ML estimates for possibly hypothetical materials.

We ran ML-r2SCAN+rVV10 on Na(110) deposited on Pd₂Si(0001) (remark: this method failed a lab check) and found that its contact angle (CA) is 0 °.
We ran ML-r2SCAN on orthorhombic Au₃RhTi₂ (Fddd, No. 70) and found that its net magnetization is 0.00 μB per atom.
When Pm-3m Ca₃BiN(110)/P4₃2₁2 ZnP₂(001) is calculated with ML-r2SCAN+rVV10 with HSE06 band edges, the Ec(Ca₃BiN) - Ec(ZnP₂) is 0.2 eV.
We ran ML-r2SCAN on tetragonal Pt₂Ir₄OsNi₂Co (P4/mmm, No. 123) and found that its net magnetization is 0.00 μB per atom.
We ran ML-r2SCAN on Ba4O3F2 (C2/m) and found that its vibrational Helmholtz free energy at 200 K is 6 meV per atom.
We ran ML-r2SCAN+rVV10 shifted to the HSE06 gap on rhombohedral CeK₂At₆ (R-3, No. 148) and found that its direct absorption coefficient at 589 nm is 4 per μm.
When Er6FeSi2S14 (P3) is calculated with ML-r2SCAN shifted to the HSE06 gap, the refractive index n (λ → ∞) is 2.4.
When orthorhombic Cu₄LaSr₂ (Immm, No. 71) is calculated with ML-r2SCAN, the reflectivity for light of wavelength 650 nm is 65 %.
We ran ML-r2SCAN+rVV10 on Tl2Ce2US6 (C2221) and found that its valence-band density-of-states effective mass is 16 m0.
When monoclinic Sn₄SrBa₃Cs₈O₁₂ (Pm, No. 6) is calculated with ML-r2SCAN, the strongest infrared line wavenumber is 471 cm-1.
When hexagonal AlGaCO (P6₃mc, No. 186) is calculated with ML-HSE06, the electronic polarizability is 5.9 Å³ per formula unit.
When Sc3Y12Sn (P4/mmm) is calculated with ML-r2SCAN, the interband part of Im ε(ω) at a photon energy of 1.5 eV is 22.